According to ML-r²SCAN, Hf$_{2}$CN [P4/mmm] has an rms band velocity at the Fermi level of 9.7 ×10⁵ m/s.
At the ML-r²SCAN level, Y$_{3}$CuSi$_{5}$Ni$_{4}$ [Pmmm] shows an rms band velocity at the Fermi level of 5.38 ×10⁵ m/s.
According to ML-r²SCAN, Ca$_{2}$Zr$_{6}$Co$_{5}$RhAu [Pmm2] has an rms band velocity at the Fermi level of 2.52 ×10⁵ m/s.
According to ML-r²SCAN, CaCu$_{4}$Co$_{2}$ [I-4] has an rms band velocity at the Fermi level of 4.00 ×10⁵ m/s.
According to ML-r²SCAN+rVV10, SrYO [C2/m] has an rms band velocity at the Fermi level of 3.47 ×10⁵ m/s.
According to ML-r²SCAN, ReRu6Ir2 [C2/m] has an rms band velocity at the Fermi level of 5.13 ×10⁵ m/s.
At the ML-r²SCAN level, Ag$_{8}$Sn$_{2}$As [P4/mmm] shows an rms band velocity at the Fermi level of 9.0 ×10⁵ m/s.
According to ML-r²SCAN, CoAu$_{2}$Pd$_{8}$ [Immm] has an rms band velocity at the Fermi level of 3.89 ×10⁵ m/s.
At the ML-r²SCAN level, Hf3NiPd2SiAl2 [Amm2] shows an rms band velocity at the Fermi level of 3.71 ×10⁵ m/s.
According to ML-r²SCAN, ScPdZr$_{2}$ [Cmcm] has an rms band velocity at the Fermi level of 2.63 ×10⁵ m/s.
At the ML-r²SCAN level, Sr12Cr4FeAg3Pt9W5 [P4/mmm] shows an rms band velocity at the Fermi level of 3.34 ×10⁵ m/s.
According to ML-r²SCAN, ZrTa$_{9}$Cu$_{6}$SbS$_{19}$ [Pmc2$_{1}$] has an rms band velocity at the Fermi level of 2.69 ×10⁵ m/s.